Surrogate-model predictions

A complex of a single Mn interstitial and Na at an interstitial site at nearest-neighbour separation in HfZrO4 (Pc) (an ordered alloy) was studied in surrogate HSE06, where its binding energy for all-neutral constituents equals 1.24 eV. Within surrogate HSE06, a nearest-neighbor pair of P substituting for Sr and Ge in place of one Sr atom in tetragonal SrTiO3 is found to have a charge-conserving binding energy for Ge_Sr(+2) + P_Sr(+1) → Ge_Sr–P_Sr(+3) of 0.66 eV. Substitutional S on the O site as a nearest neighbour of Fe at a site normally held by Sc in cubic Sc2O3 (Ia-3) was studied in ML-predicted HSE06, where its binding energy of the complex formed via Fe_Sc(0) + S_O(0) → Fe_Sc–S_O(0) equals 0.87 eV. Within ML-HSE06, a single Na interstitial and In occupying one Mg site on neighbouring sites in MgO (Fm-3m) is found to have a binding energy for In_Mg(0) + Na_i(+1) → In_Mg–Na_i(+1) of 0.07 eV. Within surrogate HSE06, Ga on Ge's site next to interstitial Li in zinc-blende SiGe (F-43m) (an ordered alloy) is found to have a binding energy for E_F pinned at the valence band's top of 0.47 eV. Within ML-HSE06, the Cu_i defect next to a single W atom replacing B in BN (F-43m) is found to have a pair binding energy for a Fermi level at mid-gap of 0.23 eV. Within surrogate HSE06, substitutional Ge on the Al site with Li substituting for Al as its nearest neighbour in α-Al2O3 is found to have a binding energy (Fermi level at mid-gap) of 1.18 eV. Cu at a Si site paired with N on the C site in 4H-SiC (P63mc) was studied in ML-estimated HSE06, where its defect-pair binding energy for Cu_Si(-3) + N_C(+1) → Cu_Si–N_C(-2) equals 2.44 eV. Within estimated HSE06, the Cl_O-V_O pair in HfSiO4 (I41/amd) is found to have a pair binding energy (Cl_O(+1) + v_O(0) → Cl_O–v_O(+1)) of 0.43 eV. Within ML-HSE06, the nearest-neighbour pair of a single W atom replacing Hf and W at a site normally held by Hf in monoclinic HfO2 (P21/c) is found to have a E_B (neutral) of 0.17 eV. Within ML-estimated HSE06, Sc on Ga's site next to interstitial Cl in wurtzite GaN is found to have a fixed-charge binding energy for Sc_Ga(0) + Cl_i(0) → Sc_Ga–Cl_i(0) of 0.56 eV. A complex of Na in place of one Ga atom and interstitial O in β-Ga2O3 was studied in ML-estimated HSE06, where its pair binding energy at total charge -4 equals -0.67 eV.